# Surrogate-model predictions (not calculations)

amorphous Al₂O₃ with a largely disordered NbPt metal gate; ML-DFT-r2SCAN (remark: a learned potential made the glass; this method failed a lab check); effective work function 4.41 eV
amorphous SiO₂ with a C₃Re metal gate; ML-DFT-r2SCAN (remark: a learned potential made the glass; this method failed a lab check); effective work function 4.26 eV
amorphous ZrO₂ with a PdFe metal gate, interfacial oxygen 2 nm⁻²; ML-DFT-r2SCAN (remark: a learned potential made the glass; this method failed a lab check); effective work function 4.74 eV
TcSi on amorphous SiO2; ML-DFT-r2SCAN (remark: a learned potential made the glass; this method failed a lab check); effective work function 4.38 eV
amorphous ZrO₂ with a Cu₃Pb metal gate, interfacial oxygen 7 nm⁻²; ML-DFT-r2SCAN (remark: a learned potential made the glass; this method failed a lab check); effective work function 5.06 eV
amorphous ZrO₂ with a crystalline IrNb metal gate, interfacial oxygen 2 nm⁻²; ML-DFT-r2SCAN (remark: a learned potential made the glass; this method failed a lab check); effective work function 4.15 eV
amorphous HfO₂ with a La₃Ti metal gate, interfacial oxygen 4.5 nm⁻²; ML-DFT-r2SCAN (remark: a learned potential made the glass; this method failed a lab check); effective work function 3.29 eV
amorphous ZrO₂ with a Mg₃Si metal gate; ML-DFT-r2SCAN (remark: a learned potential made the glass; this method failed a lab check); effective work function 3.49 eV
amorphous Al₂O₃ with a FeMo metal gate; ML-DFT-r2SCAN (remark: a learned potential made the glass; this method failed a lab check); effective work function 4.09 eV
amorphous ZrO₂ with a largely disordered LaRe metal gate, interfacial oxygen 4.5 nm⁻²; ML-DFT-r2SCAN (remark: a learned potential made the glass; this method failed a lab check); effective work function 3.37 eV
amorphous Al₂O₃ with a Hf₃In metal gate, interfacial oxygen 7 nm⁻²; ML-DFT-r2SCAN (remark: a learned potential made the glass; this method failed a lab check); effective work function 3.68 eV
amorphous Al₂O₃ with a W₃Ti metal gate; ML-DFT-r2SCAN (remark: a learned potential made the glass; this method failed a lab check); effective work function 3.87 eV
Ni3Ir on amorphous SiO2; ML-DFT-r2SCAN (remark: a learned potential made the glass; this method failed a lab check); effective work function 4.35 eV
amorphous Al₂O₃ with an AlSr metal gate, interfacial oxygen 7 nm⁻²; ML-DFT-r2SCAN (remark: a learned potential made the glass; this method failed a lab check); effective work function 3.23 eV
amorphous SiO₂ with a Zr₃Cu metal gate; ML-DFT-r2SCAN (remark: a learned potential made the glass; this method failed a lab check); effective work function 3.72 eV
amorphous SiO₂ with an AgZr metal gate; ML-DFT-r2SCAN (remark: a learned potential made the glass; this method failed a lab check); effective work function 3.83 eV
amorphous HfO₂ with a crystalline PdRu metal gate; ML-DFT-r2SCAN (remark: a learned potential made the glass; this method failed a lab check); effective work function 4.81 eV
crystalline Ta3RhN4 on amorphous Al2O3 with 7 O/nm² between them; ML-DFT-r2SCAN (remark: a learned potential made the glass; this method failed a lab check); effective work function 5.77 eV
amorphous HfSiO₄ with a crystalline HfW metal gate; ML-DFT-r2SCAN (remark: a learned potential made the glass; this method failed a lab check); effective work function 4.03 eV
amorphous Al₂O₃ with a crystalline YZrN₂ metal gate; ML-DFT-r2SCAN (remark: a learned potential made the glass; this method failed a lab check); effective work function 3.07 eV
amorphous Al₂O₃ with a crystalline Ti₃NiN₄ metal gate; ML-DFT-r2SCAN (remark: a learned potential made the glass; this method failed a lab check); effective work function 3.74 eV
amorphous Al₂O₃ with a ZrTi metal gate; ML-DFT-r2SCAN (remark: a learned potential made the glass; this method failed a lab check); effective work function 3.70 eV
W3La on amorphous Al2O3; ML-DFT-r2SCAN (remark: a learned potential made the glass; this method failed a lab check); effective work function 3.43 eV
amorphous HfSiO₄ with a Cd₃In metal gate; ML-DFT-r2SCAN (remark: a learned potential made the glass; this method failed a lab check); effective work function 4.07 eV
amorphous Al₂O₃ with a crystalline Ir₃Ag metal gate, interfacial oxygen 7 nm⁻²; ML-DFT-r2SCAN (remark: a learned potential made the glass; this method failed a lab check); effective work function 6.33 eV
amorphous ZrO₂ with a Fe₃Ir metal gate; ML-DFT-r2SCAN (remark: a learned potential made the glass; this method failed a lab check); effective work function 4.44 eV
Ta3Rh on amorphous Al2O3; ML-DFT-r2SCAN (remark: a learned potential made the glass; this method failed a lab check); effective work function 3.95 eV
amorphous HfO₂ with a crystalline Ag₃Ti metal gate, interfacial oxygen 4.5 nm⁻²; ML-DFT-r2SCAN (remark: a learned potential made the glass; this method failed a lab check); effective work function 4.39 eV
amorphous SiO₂ with a largely disordered Lu₃Nb metal gate; ML-DFT-r2SCAN (remark: a learned potential made the glass; this method failed a lab check); effective work function 3.23 eV
amorphous HfSiO₄ with a crystalline W₃TiN₄ metal gate; ML-DFT-r2SCAN (remark: a learned potential made the glass; this method failed a lab check); effective work function 5.05 eV
Re3Y on amorphous ZrO2; ML-DFT-r2SCAN (remark: a learned potential made the glass; this method failed a lab check); effective work function 3.61 eV
HfTa on amorphous HfO2; ML-DFT-r2SCAN (remark: a learned potential made the glass; this method failed a lab check); effective work function 3.55 eV